Q: What does ML-r2SCAN+rVV10 give for KAg3Ba4Ge3Si3Sb12 (R3) (temperature: 300)?
A: The isotropic average of the lattice thermal conductivity tensor at 300 K without isotopic disorder (phonon Boltzmann equation, r2SCAN meta-GGA) is 0.4 W m⁻¹ K⁻¹.

Task: estimate the ML-r2SCAN+rVV10 result for RaCeTe3 (Pnma).
Answer: ΔH_f -1.7 eV atom⁻¹

Q: What does ML-r2SCAN+rVV10 give for amorphous Ca36Si35Al16B13 oxynitride with 10% N (remark: a learned potential made the glass)?
A: The elastic modulus is 77 GPa.

Q: What does ML-r2SCAN with HSE06 band edges give for a Sr vacancy in Sr₃In₂P₄ (#15) (defect formation energy minimized over growth conditions) (remark: further charges may be stable)?
A: The defect formation energy E^f for a mid-gap Fermi level is 1.1 eV.

Q: What does ML-DFT-r2SCAN give for RbSbO(OH)₄ (#2)?
A: The ε_inf is 2.6.

Q: What does ML-DFT-r2SCAN give for the (311) surface of CaAuGa4 (Cmcm)?
A: The work function Φ is 4.0 eV.

Q: What does ML-DFT-r2SCAN give for the (10-12) surface of Mg3Pd (P63/mmc)?
A: The work function Φ is 3.6 eV.

Q: What does ML-PBEsol+SOC give for SrMo2SnAs6 (P1)?
A: The room-temperature resistivity is 127 μΩ·cm.

Q: What does ML-r2SCAN+rVV10 give for YLiTeS (Cmm2)?
A: The effective hole mass is 0.5 m_0.

Task: estimate the ML-r2SCAN+rVV10 result for a (11̄0)-oriented Na₂VInGe₂Te₄Se₄ surface (#2).
Answer: ionisation energy 5.1 eV

Task: estimate the ML-DFT-HSE06 result for Rb₄LaAsBr₁₀ (#82).
Answer: estimated E_g 3.9 eV

Task: estimate the ML-DFT-r2SCAN result for Sc₁₀Fe₃PSe₅ (#160).
Answer: room-temperature resistivity 154 μΩ·cm

Task: estimate the ML-DFT-HSE06 result for Ga-site Mg in ordered In₀.₂₅Ga₁.₇₅O₃ (#2) (remark: further charges may be stable).
Answer: trap level E_t − E_v (1−/0) 0.8 eV

Task: estimate the ML-DFT-HSE06 result for Mg₃FeTaO₇ (#107).
Answer: ε_inf 3.9

Q: What does ML-r2SCAN+rVV10 give for amorphous Si₀.₉₆Ca₀.₀₄O₁.₄₇₄N₀.₃₂₄ (remark: a learned potential made the glass)?
A: The E_form is -2.6 eV atom⁻¹.

Q: What does ML-r2SCAN+U give for RbV₄O₈ (#12)?
A: The shear modulus G is 47 GPa.

Q: What does ML-DFT-r2SCAN give for a (101)-oriented BaCu₅Pt₂Rh₅ surface (#20)?
A: The adsorption energy of OH calculated with the r²SCAN functional is -0.7 eV.

Q: What does ML-r2SCAN+rVV10 give for a (121)-oriented CsAl₅Te₈ surface (#82)?
A: The ionisation energy is 5.3 eV.

Q: What does an ML model of a dielectric-dependent hybrid+SOC give for the β-Al₀.₅In₀.₂₅Ga₁.₂₅O₃/β-(AlₓIn₁₋ₓ)₂O₃ (x = 0.75) interface on a (010) β-Al₀.₇₅Ga₁.₂₅O₃ substrate (remark: this method failed a lab check)?
A: The valence band offset of β-Al₀.₅In₀.₂₅Ga₁.₂₅O₃ with respect to β-Al₁.₅In₀.₅O₃ is 0.4 eV.

Task: estimate the ML-r2SCAN+rVV10 result for bilayer TiTaS₄ (remark: this method failed a lab check).
Answer: work of separation 0.34 J m⁻²

Q: What does ML-DFT-r2SCAN give for a (0001)-oriented Hf₅Ge₃N surface (#193)?
A: The work function Φ is 3.3 eV.

Task: estimate the ML-r2SCAN+rVV10 with HSE06 band edges result for Nb(110) on Nb2O5(110) (B-type pentoxide structure).
Answer: n-type Schottky barrier height 0.3 eV

Task: estimate the ML-DFT-r2SCAN result for a (511)-oriented YNiIn₃ surface (#65).
Answer: work function Φ 4.1 eV

Task: estimate the ML-r2SCAN+rVV10 result for KCe₃Al₂I₆ (#66).
Answer: ΔH_f -1.3 eV atom⁻¹

Task: estimate the ML-r2SCAN+D4 result for BiSe2 (C2/m).
Answer: bulk modulus K 30 GPa

Task: estimate the ML-DFT-r2SCAN result for ReOs3 (P63/mmc).
Answer: estimated E_g 0.0 eV

Q: What does ML-DFT-r2SCAN give for NiRhBi₂ (#164)?
A: The room-temperature resistivity is 14 μΩ·cm.

Q: What does ML-r2SCAN+rVV10 with HSE06 band edges give for P63/mmc Ti2AlC(0001) on R-3m B6P(01-12) (remark: this method failed a lab check)?
A: The n-type Schottky barrier height is 1.1 eV.

Q: What does an ML model of a learned potential give for amorphous Si40Y40Mg20 oxide?
A: The ρ is 3.8 g/cm^3.

Task: estimate the ML-DFT-HSE06 result for ZnFeGe₂O₆ (#15).
Answer: ε_inf 3.5

Task: estimate the ML-DFT-HSE06 result for an O-on-Ac antisite in AcRhTeO₆ (#149) (remark: further charges may be stable).
Answer: trap level E_t − E_v (0/1+) 0.5 eV

Q: What does ML-DFT-r2SCAN give for zinc(II) fluoride (#225) (remark: without LO-TO splitting)?
A: The highest-frequency Γ mode without LO–TO splitting is 382 1/cm.